Q: What does ML-r²SCAN+rVV10 give for Hg2Sr9P16 [Fdd2, orthorhombic] (at 300 K)?
A: The frequency below which heat is carried (50%) is 29.2 cm-1.

Q: What does ML-r²SCAN+U give for Zn2NiO3 [P1] (at 300 K)?
A: The frequency below which heat is carried (50%) is 62.3 cm-1.

Q: What does ML-r²SCAN+rVV10 give for HgBe2Te3 [Cc] (at 300 K)?
A: The frequency below which heat is carried (50%) is 24.2 cm-1.

Task: estimate the ML-r²SCAN+rVV10 result for AgYTeSe [P21, monoclinic] (at 300 K).
Answer: frequency below which heat is carried (50%) 24.9 cm-1

Task: estimate the ML-r²SCAN+U result for MnCoP2O8 [Pmn21, orthorhombic] (at 300 K).
Answer: frequency below which heat is carried (50%) 68.2 cm-1

Q: What does ML-r²SCAN+U give for Sr(VO)2(AsO4)2 [P212121] (at 300 K)?
A: The frequency below which heat is carried (50%) is 52.9 cm-1.

Q: What does ML-r²SCAN+rVV10 give for Pt2SeO3 [C2/m, monoclinic] (at 300 K)?
A: The frequency below which heat is carried (50%) is 61.6 cm-1.

Task: estimate the ML-r²SCAN result for BeSbCrS4 [Imma, orthorhombic] (at 300 K).
Answer: frequency below which heat is carried (50%) 46.1 cm-1

Q: What does ML-r²SCAN+U give for VFeLa2O7 [Imma, orthorhombic] (at 300 K)?
A: The frequency below which heat is carried (50%) is 82.2 cm-1.

Task: estimate the ML-r²SCAN result for Ca2Bi2O2S3 [C2/m] (at 300 K).
Answer: frequency below which heat is carried (50%) 46.8 cm-1

Task: estimate the ML-r²SCAN result for Pb2Sr2OSe2Cl2 [C2/c, monoclinic] (at 300 K).
Answer: frequency below which heat is carried (50%) 30.9 cm-1

Q: What does ML-r²SCAN+U give for MnPb2Si2O7 [P-421m, tetragonal] (at 300 K)?
A: The frequency below which heat is carried (50%) is 31.6 cm-1.

Task: estimate the ML-r²SCAN result for Rh3Sr2O8 [C2/m, monoclinic] (at 300 K).
Answer: frequency below which heat is carried (50%) 62.3 cm-1

Q: What does ML-r²SCAN give for scheelite ytterbium(III) phosphate (at 300 K)?
A: The frequency below which heat is carried (50%) is 69.9 cm-1.

Q: What does ML-r²SCAN give for K3EuAs2O8 [P21/m, monoclinic] (at 300 K)?
A: The frequency below which heat is carried (50%) is 42.0 cm-1.

Task: estimate the ML-r²SCAN result for ZnCa2S3 [Pnma, orthorhombic] (at 300 K).
Answer: frequency below which heat is carried (50%) 59.0 cm-1

Q: What does ML-r²SCAN+rVV10 give for TeAsPSe3S3 [I-4m2, tetragonal] (at 300 K)?
A: The frequency below which heat is carried (50%) is 23.4 cm-1.

Task: estimate the ML-r²SCAN result for Bi2YbO4H [P4/mmm, tetragonal] (at 300 K).
Answer: frequency below which heat is carried (50%) 51.2 cm-1

Q: What does ML-r²SCAN give for Y3FrF10 [Fm-3m, cubic] (at 300 K)?
A: The frequency below which heat is carried (50%) is 46.6 cm-1.

Q: What does ML-r²SCAN give for Ir2CdS4 [Fd-3m, cubic] (at 300 K)?
A: The frequency below which heat is carried (50%) is 47.5 cm-1.

Task: estimate the ML-r²SCAN+rVV10 result for Ru2VNbSb2 [Pm, monoclinic] (at 300 K).
Answer: frequency below which heat is carried (50%) 68.2 cm-1

Q: What does ML-r²SCAN+U give for MgSrC2O6 [P2221, orthorhombic] (at 300 K)?
A: The frequency below which heat is carried (50%) is 65.1 cm-1.

Task: estimate the ML-r²SCAN result for Tb2HgS2O12H4 [P21/c, monoclinic] (at 300 K).
Answer: frequency below which heat is carried (50%) 38.8 cm-1

Task: estimate the ML-r²SCAN result for Mg2Sb2O7 [Fd-3m, cubic] (at 300 K).
Answer: frequency below which heat is carried (50%) 74.9 cm-1

Task: estimate the ML-r²SCAN+rVV10 result for Sn2BeCdAs4 [I-4, tetragonal] (at 300 K).
Answer: frequency below which heat is carried (50%) 36.1 cm-1

Q: What does ML-r²SCAN give for SnRaF6 [R-3, rhombohedral] (at 300 K)?
A: The frequency below which heat is carried (50%) is 42.4 cm-1.

Q: What does ML-r²SCAN give for GaSbAl [P21/c, monoclinic] (at 300 K)?
A: The frequency below which heat is carried (50%) is 34.0 cm-1.

Q: What does ML-r²SCAN+U give for NiAlO5P [Pnma, orthorhombic] (at 300 K)?
A: The frequency below which heat is carried (50%) is 74.2 cm-1.

Q: What does ML-r²SCAN give for Cr2GaBiTe6 [Ima2, orthorhombic] (at 300 K)?
A: The frequency below which heat is carried (50%) is 27.6 cm-1.

Q: What does ML-r²SCAN give for UCu3K2S5 [Cmcm, orthorhombic] (at 300 K)?
A: The frequency below which heat is carried (50%) is 40.2 cm-1.

Task: estimate the ML-r²SCAN+U result for Ni2CoTeS6 [R3] (at 300 K).
Answer: frequency below which heat is carried (50%) 59.6 cm-1

Q: What does ML-r²SCAN+rVV10 give for Na3SrAg5GeSe7 [P63mc] (at 300 K)?
A: The frequency below which heat is carried (50%) is 22.4 cm-1.